Machine-learning estimates, not calculations

* SiC (111)B (F-43m) with a hexagonal close-packed Lu (0001) overlayer: ML-estimated r²SCAN+rVV10 (remark: this method failed a lab check: work of separation) work per unit area to separate the interface into two free surfaces 4.36 J/m2